compound & symmetry & theory & compression modulus [GPa] \\
\hline
YScTa2Sb4Ir4 & I4/mmm & ML-r2SCAN meta-GGA & 146 \\
YMgPt4Si2 & Amm2 & ML-r2SCAN meta-GGA & 162 \\
orthorhombic ZnSb$_{3}$O$_{8}$ & #71 & ML-r2SCAN meta-GGA & 178 \\
orthorhombic Rb$_{2}$CaSe$_{2}$ & #72 & ML-r2SCAN+rVV10 & 19.7 \\